ML estimates (not simulated directly).

ML-r2SCAN+rVV10 run on orthorhombic MgB7 (011) grown on hexagonal AlN (0001)A (remark: this method failed a lab check) finished: work of separation = 3.52 J/m²
ML-r2SCAN run on Rb2Cd2(CO3)3 (I213, no. 199) finished: bulk modulus = 50.8 GPa